At the ML-r2SCAN+rVV10 level, Ag2HgSiSe3S (Pmn21) (remark: without LO-TO splitting) shows a highest Γ-point phonon frequency of 496 1/cm. At the ML-r²SCAN level, Hf4BeSiB6 (Pmm2) shows an electrical resistivity at 300 K of 10 micro-ohm cm. According to ML-r2SCAN+rVV10, CaMgGaBi3 (C2) has a formation energy of -0.3 eV per atom. At the ML-r²SCAN level, the a-ZrO2/crystalline W3ZrC4 interface, with 4.5 O/nm² at the interface (remark: a learned potential made the glass; this method failed a lab check) shows an effective work function of 4.0 eV. According to ML-r²SCAN, the (110) surface of Hf4CN (I41md) has a work function φ of 3.6 eV. At the ML-r2SCAN, quasi-harmonic to first order level, Li2BeGeSe4 (I-4) shows an average linear CTE at 300 K (r2SCAN) of 11 ppm/°C. At the ML-r²SCAN level, amorphous FeAlCo (atomic ratio Fe:Al:Co = 74:15:11) (remark: a learned potential made the glass) shows a density (d) of 7.1 g/cm³. At the ML-r²SCAN level, BaNaMgGa2F11 (P-6m2) (at 300 kelvin) shows an isotopically pure lattice thermal conductivity of 1.9 W m⁻¹ K⁻¹. According to ML-r²SCAN, titanium monoantimonide/gallium arsenide (110) has an areal energy density of the interface of 0.6 J m-2. According to ML-r²SCAN, Bi in Cu at 900 K has a grain-boundary segregation free energy ΔG_seg of -1.0 eV. At the ML-r²SCAN level, a (11-20)-oriented surface of Hf4GePN2 (P-6m2) shows a work function φ of 3.5 eV. According to ML-r2SCAN+rVV10, monolayer MoSSe (S side down)/ruthenium (11-20) has an ideal work of separation (unrelaxed) of 2.3 J m-2.